This document contains no calculations or measurements, only machine-learned estimates of what each named method would give. Some random noise has been added.

According to surrogate DFT-HSE06, the complex binding energy (energy cost of separating the pair) for neutral defects for the chlorine interstitial adjacent to the cobalt interstitial in α-quartz GeO2 (P3121) equals about 4.6 eV.
Going by surrogate DFT-r2SCAN, the best-site segregation energy for S on the Si sublattice at the SiGe(110) face beneath a layer of IrSi (remark: an idealized interface) should be about -2.25 eV.
In the surrogate r2SCAN+rVV10 description of a layer of Cu(111) on a substrate of NiGe(210) with 8.0e14 F atoms per square centimetre sandwiched between them (remark: this method has passed no lab check, and failed one on pairs that react), the work of adhesion (energy per area to part the interface into relaxed surfaces, leaving the impurity where the energy is lower) is 1.3 J/m².
Based on surrogate DFT-r2SCAN, the work of separation (relaxed separated slabs minus the joined interface, per unit area, with the impurity on its preferred side) for the Al3Sc(111)/IrO2(110) interface after the addition of 6.7e14 Zr atoms per square centimetre (remark: not checked against measurements) is estimated at about 1.42 J/m².
The interfacial segregation energy (energy at the preferred interface site, taking the semiconductor interior as zero) for the F interstitial located at the Si(001)/Co boundary (remark: an idealized interface), according to surrogate DFT-r2SCAN, is -1.4 eV.
For reference, the surrogate r2SCAN+rVV10 relaxed separation work for the Ag(111)/baddeleyite-type HfO2(001) stack with Cl at a dose of 8.2e14 cm^-2 between the layers (remark: this method failed a lab check: a work of adhesion's change between two substrates) is about 0.6 J/m².
